{"formula": "Ca1 Rb1 S4", "sg": "P21/c, no. 14", "xc": "ML-r²SCAN + spin-orbit coupling", "electronic band gap at the r2SCAN+SOC level [eV]": 1.85}
{"formula": "Cl15 Cs1 La2 Pb3 Rb2", "sg": "R3, no. 146", "xc": "ML-r²SCAN + spin-orbit coupling", "electronic band gap at the r2SCAN+SOC level [eV]": 3.27}
{"formula": "Al2 Ba9 In6 P16 Sr3", "sg": "P-1, no. 2", "xc": "ML-r²SCAN + spin-orbit coupling", "electronic band gap at the r2SCAN+SOC level [eV]": 1.35}
{"formula": "KRbBa2US6", "sg": "P1", "xc": "ML-r²SCAN + spin-orbit coupling", "electronic band gap at the r2SCAN+SOC level [eV]": 0.96}
{"formula": "H1 O4 Re1 Sr1", "sg": "C2/m, no. 12", "xc": "ML-r²SCAN + spin-orbit coupling", "electronic band gap at the r2SCAN+SOC level [eV]": 4.27}
{"formula": "As2 Ca1 Mg1 S6", "sg": "I-4, no. 82", "xc": "ML-r²SCAN + spin-orbit coupling", "electronic band gap at the r2SCAN+SOC level [eV]": 2.35}
{"formula": "Na4SrSi2Te6", "sg": "C2", "xc": "ML-r²SCAN + spin-orbit coupling", "electronic band gap at the r2SCAN+SOC level [eV]": 2.20}
{"formula": "K2Pb2Te2S", "sg": "C2/m", "xc": "ML-r²SCAN + spin-orbit coupling", "electronic band gap at the r2SCAN+SOC level [eV]": 0.77}
{"formula": "Cd1 H6 La1 Re1", "sg": "F-43m, no. 216", "xc": "ML-r²SCAN + spin-orbit coupling", "electronic band gap at the r2SCAN+SOC level [eV]": 1.95}
{"formula": "Rb2NaSbF6", "sg": "Fm-3m", "xc": "ML-r²SCAN + spin-orbit coupling", "electronic band gap at the r2SCAN+SOC level [eV]": 4.57}
{"formula": "Cd3 Mg3 O12 Te2", "sg": "Ia-3d, no. 230", "xc": "ML-r²SCAN + spin-orbit coupling", "electronic band gap at the r2SCAN+SOC level [eV]": 2.40}
{"formula": "Ac1 H1 Se2", "sg": "R3m, no. 160", "xc": "ML-r²SCAN + spin-orbit coupling", "electronic band gap at the r2SCAN+SOC level [eV]": 2.55}